Calculated results with some random noise added

approximate hybrid DFT (HSE06) predicts that a defect pair of Hf-site Nb and O-site C (Nb_Hf–C_O) in monoclinic HfO₂ has a (1−/2+) thermodynamic transition level above the valence band edge of 2.48 eV.